Estimated by a model fitted to DFT

Crystal; Functional; Work of separation [J/m²]
YZn(100) [Pm-3m] on C(0001) [P63/mmc]; estimated r²SCAN+rVV10; 1.25
Ti2Se(100) [Pnnm] on Mo3Te4(10-11) [R-3]; estimated r²SCAN+rVV10; 1.78